Formula, Symmetry, System, Functional, Remark, Result
monoclinic Ba1 La1 Li1 O6 Te1, "P21, No. 4", -, ML-HSE06 hybrid DFT, -, predicted band gap 5.27 eV
LaSn3(110) covered by CoPt(001), -, -, ML-r2SCAN+rVV10, this method failed a lab check, work of separation 2.94 J/m²
HfMo2N3, I4/mmm, (001) surface, an ML model of the study of adsorption in HSE06 (starting from r2SCAN's structures), -, adsorption energy of NH3 by HSE06 -0.84 eV
hexagonal Cs1 Dy1 S1 Se1, "P63mc, No. 186", -, ML-HSE06 hybrid DFT, 4f levels left out, predicted band gap 2.77 eV
rhombohedral Be1 O3 Th1, "R-3c, No. 167", -, "ML-r2SCAN, quasi-harmonic to first order", -, mean linear thermal expansion at 300 K by r2SCAN 7.3 10⁻⁶/K
rhombohedral Hf2 Mo1 O6 Ti1, "R-3m, No. 166", -, ML-r2SCAN+U, -, bulk modulus 198 GPa
rhombohedral B6 Ca1 Mg6 O18 Zr1, "R-3, No. 148", -, ML-r2SCAN meta-GGA, -, static dielectric constant 10.3
monoclinic Ag1 Cu1 In2 S2 Te2, "C2, No. 5", -, ML-r2SCAN+rVV10, -, bulk modulus 56 GPa
Ti2N/GaSb(001) contact, -, -, ML-r2SCAN meta-GGA, -, interface energy 1.06 J/m²
C30H18N10PtS6, P-1, -, ML-r2SCAN+rVV10, -, hole mass 5.7 m_e
P6/mmm LaZn5(10-10) on I4/mcm Fe2B(001), -, -, ML-r2SCAN+rVV10, this method failed a lab check, work of separation 3.46 J/m²
"a-HfSiO4 covered by crystalline MoScN2, with 2 O/nm² at the interface", -, -, ML-r2SCAN meta-GGA, a learned potential made the glass; this method failed a lab check, effective work function 5.03 eV
orthorhombic Si1 Zn2, "Pnma, No. 62", "Zn–Si exchange defect, charge: 0", ML-r2SCAN meta-GGA, -, energy to exchange two nearby atoms 0.30 eV
rhombohedral Au6 Mo1 O21 Pt3 V3, "R32, No. 155", -, ML-r2SCAN meta-GGA, -, formation energy -1.09 eV/atom
"amorphous SiScLaON (29.6 at.% Si, 4.1 at.% Sc, 3.3 at.% La, 48.5 at.% O and 14.5 at.% N)", -, -, ML-r2SCAN meta-GGA, a learned potential made the glass, predicted gap with tail states 3.40 eV
nickel containing dissolved titanium at 550 kelvin, -, -, ML-r2SCAN meta-GGA, -, free energy of segregation to grain boundaries -0.41 eV
tetragonal Al5 Co4 Cu1, "P4/m, No. 83", -, ML-r2SCAN meta-GGA, -, bulk modulus 169 GPa
ZrNi2Si2/Ga2AsSb(001) contact, -, -, ML-r2SCAN with HSE06 band edges, this method failed a lab check, electron barrier 0.17 eV
Co(0001)/ruthenium diboride-structured RuB2(210), -, -, ML-r2SCAN+rVV10, this method failed a lab check, work of separation 3.81 J/m²
orthorhombic Ag2 S1 Se2 Si1, "Cmc21, No. 36", -, ML-r2SCAN+rVV10, -, electron effective mass 0.191 m_e
monoclinic Ca1 O6 Sr2 W1, "P21/c, No. 14", "Li_{i} defect, under the most favorable growth conditions for the defect", ML-r2SCAN with HSE06 band edges, further charges may be stable, formation energy with Fermi level in mid gap -0.47 eV
cubic N12 P6 Se1 Zn4, "I-43m, No. 217", at 300 kelvin, ML-r2SCAN meta-GGA, -, isotopically pure lattice thermal conductivity 27.0 W/(m K)
Te2SeF18, Pnma, (011) surface, ML-r2SCAN+rVV10, -, surface energy 0.11 J/m2
monoclinic Ca3 P1 Sb1, "C2/m, No. 12", -, ML-r2SCAN+rVV10, -, bulk modulus 37.3 GPa